Surrogate-model predictions

Calculations on the S_N-Be_i complex in cubic BN with ML-estimated HSE06 yield an energy lowering upon pairing, S_N(+1) + Be_i(0) + 2 e⁻ → S_N–Be_i(-1) of 0.44 eV.
With ML-estimated r2SCAN, we obtain for Sn migration by the interstitial mechanism in WSe2 [P63/mmc] (bulk 2H, charge +2) a migration barrier of 1.53 eV.
With ML-HSE06, we obtain for the As-on-In substitution in the first coordination shell of a single Ta atom replacing In in zinc-blende InP [F-43m] (remark: shallow levels aren't counted) a E(+2/+1) − E_VBM of 0.96 eV.
Calculations on an extra, interstitial Li atom paired with a Ni_i interstitial in m-HfO2 with ML-estimated HSE06 yield an association energy for Li_i(+1) + Ni_i(0) → Li_i–Ni_i(+1) of 0.21 eV.
Calculations on S migration by the interstitial mechanism in SnO [P4/nmm] (tetragonal, charge +2) with surrogate r2SCAN yield a migration barrier of 0.86 eV.
With estimated HSE06, we obtain for the 1NN complex of Bi on the C sublattice with B substituting for C in 4H-SiC [P63mc] (remark: shallow levels aren't counted) a +1/0 thermodynamic level (from VBM) of 0.83 eV.
With ML-predicted HSE06, we obtain for a Na_i interstitial beside substitutional Cd on the Si sublattice in sinoite (Si2N2O) (remark: shallow levels aren't counted) a transition level below conduction band (-1/-3) of 0.17 eV.
With estimated HSE06, we obtain for the Se_O substitutional defect directly beside Mg substituting for Si in alpha-quartz SiO2 [P3221] an energy released by the reaction Mg_Si(0) + Se_O(+1) → Mg_Si–Se_O(+1) of 5.15 eV.
With ML-HSE06, we obtain for a complex of Si at a site normally held by Al and substitutional Sc on the Al site at nearest-neighbour separation in theta-Al2O3 [C2/m] a complex binding energy for total charge -1 of 0.63 eV.
Calculations on Ge substituting for Ce in the first coordination shell of the Cl-on-O substitution in ceria (CeO2) with ML-predicted HSE06 (remark: shallow levels aren't counted) yield a ε(+3/+1) referenced to the valence band edge of 0.64 eV.
With ML-estimated HSE06, we obtain for a N interstitial beside Cd replacing a Ga atom in wurtzite GaN a binding energy with the Fermi level at the valence band's top of 1.76 eV.
Calculations on vacancy-assisted I on P sites (with V_P) in the -1 charge state in GaP (zinc-blende) with ML-predicted r2SCAN yield a migration barrier of 3.24 eV.
With ML-predicted HSE06, we obtain for a C atom occupying an O site next to C in place of one Zr atom in monoclinic ZrO2 [P21/c] (remark: shallow levels aren't counted) an energy of the -2/-4 transition above the valence band top of 4.75 eV.
With ML-estimated HSE06, we obtain for interstitial Ru in charge state +2 in SiGe, ordered as zinc blende (the real alloy is random) a kinetic barrier to long-range diffusion of 1.3 eV.
With ML-predicted HSE06, we obtain for Co at an interstitial site with F substituting for O as its nearest neighbour in hexagonal La2O3 [P-3m1] a Fermi-level-dependent binding energy at the conduction band's bottom of 0.58 eV.
With ML-estimated HSE06, we obtain for mobile interstitial Sn in the 0 charge state in TiO2 (anatase) a migration barrier of 1.03 eV.
With ML-predicted HSE06, we obtain for an interstitial Cl atom and W substituting for Al on neighbouring sites in zinc-blende AlAs [F-43m] an energy released by the reaction W_Al(0) + Cl_i(-1) → W_Al–Cl_i(-1) of 0.83 eV.
With ML-HSE06, we obtain for a nearest-neighbor pair of a Ti atom occupying a Zr site and Sr in place of one Zr atom in HfZrO4 [Pc] (an ordered alloy) (remark: shallow levels aren't counted) a position of the -3/-4 level above the VBM of 5.49 eV.
Calculations on Cu at an interstitial site with the Hf_Zn substitutional defect as its nearest neighbour in wurtzite ZnO with ML-estimated HSE06 yield a pair binding energy for a Fermi level at mid-gap of -0.91 eV.
Calculations on the first-neighbour pair formed by a single Sc atom replacing Hf and C on the O sublattice in hafnon, HfSiO4 with ML-estimated HSE06 yield a complex binding energy with E_F at the valence band's top of 1.84 eV.
With ML-HSE06, we obtain for vacancy-mediated I_Ge (V_Ge partner) [+1] in germanium a migration barrier of 1.51 eV.
With ML-predicted HSE06, we obtain for Ga on Mo's site next to Ga on Mo's site in 2H-MoS2 [P63/mmc] a binding energy with the Fermi level at mid-gap of -0.18 eV.
With ML-predicted HSE06, we obtain for the V_Te-Cd_i complex in zinc-blende CdTe a stabilization energy of the pair in v_Te(0) + Cd_i(+2) → v_Te–Cd_i(+2) of 1.08 eV.
Calculations on a C_Sb substitution paired with a Li interstitial in zinc-blende GaSb with ML-estimated HSE06 yield a fixed-charge binding energy (q = 0) of 0.21 eV.